Values estimated by a neural network (not calculations)

[ML-DFT (r2SCAN)] PaAcO4 (R-3m): effective mass of electrons = 4 m_0
[ML-HSE06 with spin-orbit coupling where it matters, over all directions] GaAgO2 (R-3m): effective mass of electrons = 0.4 m_0
[ML-DFT (r2SCAN)] Na2PH (Cmcm): effective mass of electrons = 0.3 m_0
[ML-r2SCAN+rVV10] BaDy2Te4 (Pnma): effective mass of electrons = 0.4 m_0
[ML-DFT (r2SCAN)] Cs4KCu3F12 (I4/mmm): effective mass of electrons = 1.7 m_0
[ML-r2SCAN+rVV10] InMn2CsCl6 (C2/c): effective mass of electrons = 3 m_0
[ML-r2SCAN+rVV10] InBiS2 (P3m1): effective mass of electrons = 0.3 m_0
[ML-DFT (r2SCAN)] Gd2EuLa6O12 (P63/mmc): effective mass of electrons = 1.0 m_0
[ML-r2SCAN+U+rVV10] Rb3MnBr5 (I4/mcm): effective mass of electrons = 5 m_0
[ML-DFT (r2SCAN)] Ba2MnTiO5 (Ima2): effective mass of electrons = 1.2 m_0
[ML-DFT (r2SCAN)] K2IrF6 (P-3m1): effective mass of electrons = 22 m_0
[ML-r2SCAN+rVV10] Ba2HfTe4 (P21/m): effective mass of electrons = 0.8 m_0
[ML-r2SCAN+rVV10] In2Zn3Sc2ErKSe9 (Cmcm): effective mass of electrons = 1.0 m_0
[ML-r2SCAN+rVV10] C22H26CdCl2N6O12 (P-1): effective mass of electrons = 11 m_0
[ML-DFT (r2SCAN)] Sr6Bi2Al12O27 (R3): effective mass of electrons = 1.6 m_0
[ML-r2SCAN+rVV10] In4LiP3TeS (P1): effective mass of electrons = 0.14 m_0
[ML-r2SCAN+rVV10] Bi2As3O5F5 (Pna21): effective mass of electrons = 1.8 m_0
[ML-r2SCAN+rVV10] Sc2Cs3Cl9 (R-3c): effective mass of electrons = 10 m_0
[ML-DFT (r2SCAN)] BaLiB9O15 (R3c): effective mass of electrons = 0.6 m_0
[ML-DFT (r2SCAN)] AgTeO4F (P21): effective mass of electrons = 2.1 m_0
[ML-r2SCAN+rVV10] CsCuSiTe2S (C2221): effective mass of electrons = 0.7 m_0
[ML-DFT (r2SCAN)] TiLaCsO4 (P4/nmm): effective mass of electrons = 0.8 m_0
[ML-r2SCAN+rVV10] C6H11NO3S (P21): effective mass of electrons = 5 m_0
[ML-DFT (r2SCAN)] Al2SrP2 (P21/m): effective mass of electrons = 0.4 m_0